At the ML-r2SCAN meta-GGA level, Li2ZnGe2S6 (Cc, no. 9) shows a max. longitudinal piezo coefficient e of 0.21 C m⁻².
According to ML-r2SCAN meta-GGA, Mg5Pt (P-62m, no. 189) has a negative of the ratio of the real to the imaginary part of the permittivity at 633 nm of 0.63.